Estimates, from a fitted model

For each compound: ML-estimated Debye characteristic temperature [K]; ML-estimated mean atomic volume [Å³]
GdGaN4: 453 12.07
Ca2CuSi3H (space group P4/mbm): 458 17.78
PrCo2Sb2: 277 19.61
Li2Ni3B: 392 10.84
Sc3GaC4: 618 12.26
O4TiV2: 552 10.51
Zn3NiC: 334 12.35
BaNi2B9: 702 9.62